Estimates from a network trained on simulations (not first-principles results):

Calculations on Sc5Si3 on top of Si(110), with segregated C with ML-DFT-r2SCAN yield an interfacial energy γ of 0.59 J/m2. With ML-DFT-r2SCAN, we obtain for TaC on top of SiGe(110) an interfacial energy γ of 1.24 J/m2.